# Machine-learning estimates for materials that may not exist

Crystal, Symmetry, System, Functional, Remark, Result
IrSn2/aluminum nitride (0001) interface, -, -, ML-DFT-r2SCAN, -, interfacial energy 2.21 J/m^2
RuSbTe, P21/c, Ru vacancy, ML-r2SCAN with HSE06 band edges, further charges may be stable, E(+1/0) - E_VBM 0.44 eV